Machine-learning estimates, not calculations

Calculations on hexagonal Zn(0001) on top of cubic ZrRu(100) with ML-estimated r2SCAN+rVV10 yield an interfacial work of separation of 3.7 J/m^2.

Calculations on perovskite LaLuO3(100) on top of orthorhombic BiInO3(010) with ML-estimated r2SCAN+rVV10 yield an interfacial work of separation of 2.3 J/m^2.

Calculations on orthorhombic ZrGe2(010) on top of orthorhombic VB(010) with ML-estimated r2SCAN+rVV10 yield an interfacial work of separation of 4.2 J/m^2.

With ML-estimated r2SCAN+rVV10, we obtain for cubic YIr2(110) on top of trigonal CaMg2As2(0001) (remark: this method failed a lab check: work of separation) an interfacial work of separation of 2.3 J/m^2.

With ML-estimated r2SCAN+rVV10, we obtain for C15 MgCu2(110) on top of cubic NiAl(110) an interfacial work of separation of 3 J/m^2.

Calculations on orthorhombic Ti6Ge5(010) on top of C15 ZrW2(110) with ML-estimated r2SCAN+rVV10 yield an interfacial work of separation of 4.9 J/m^2.

Calculations on tetragonal MgF2(100) on top of rock-salt NaI(100) with ML-estimated r2SCAN+rVV10 yield an interfacial work of separation of 0.5 J/m^2.

Calculations on P4/mmm FePt(001) on P-3m1 Zr5Te6(10-11) with ML-estimated r2SCAN+rVV10 yield an interfacial work of separation of 2.2 J/m^2.

With ML-estimated r2SCAN+rVV10, we obtain for monoclinic GaTe(20-1) on top of orthorhombic SrZrO3(010) an interfacial work of separation of 0.4 J/m^2.

Calculations on hexagonal YCuO2(11-20) on top of zinc-blende BeTe(110) with ML-estimated r2SCAN+rVV10 yield an interfacial work of separation of 0.8 J/m^2.

Calculations on I4/m Ti5Se4(110) on P63/mmc Ru(10-10) with ML-estimated r2SCAN+rVV10 yield an interfacial work of separation of 2.7 J/m^2.

With ML-estimated r2SCAN+rVV10, we obtain for monoclinic BiO2(100) on top of monoclinic ZrS3(001) an interfacial work of separation of 0.2 J/m^2.

With ML-estimated r2SCAN+rVV10, we obtain for P6/mmm MgB2(10-11) on F-43m DyNiSb(100) (remark: this method failed a lab check: work of separation) an interfacial work of separation of 2.3 J/m^2.

With ML-estimated r2SCAN+rVV10, we obtain for Fdd2 Y3Ge5(011) on Pm-3m PrHg(100) an interfacial work of separation of 2.2 J/m^2.

With ML-estimated r2SCAN+rVV10, we obtain for D03 LaMg3(100) on top of bcc Cs(100) an interfacial work of separation of 0.5 J/m^2.

Calculations on Be(0001) on a LaB6(111) substrate with ML-estimated r2SCAN+rVV10 (remark: this method has passed no lab check, and failed one on pairs that react) yield an interfacial work of separation of 2.2 J/m^2.